Machine-learning estimates, not calculations

Na(110)/PtGe(011) by surrogate r²SCAN+rVV10 -> work of separation per unit area 1.53 J m⁻²
Nb3Au(111)/PrCuS2(001) by surrogate r²SCAN+rVV10 (remark: this method failed a lab check: work of separation) -> work of separation per unit area 2.35 J m⁻²
CsPbCl3(100)/Sr4As2O(001) by surrogate r²SCAN+rVV10 -> work of separation per unit area 0.86 J m⁻²
Fm-3m TmN(100) on P42/mnm SnO2(100) by surrogate r²SCAN+rVV10 -> work of separation per unit area 1.09 J m⁻²
Ca3Ti2O7(100)/TlCl(100) by surrogate r²SCAN+rVV10 -> work of separation per unit area 0.41 J m⁻²
VTc(100)/ZrSiO4(110) by surrogate r²SCAN+rVV10 (remark: this method failed a lab check: work of separation) -> work of separation per unit area 2.15 J m⁻²
TiSi(001)/KCuO2(010) by surrogate r²SCAN+rVV10 (remark: this method failed a lab check: work of separation) -> work of separation per unit area 1.34 J m⁻²
Im-3m Nb(100) on I4/mcm Nb5Si3(100) by surrogate r²SCAN+rVV10 -> work of separation per unit area 4.36 J m⁻²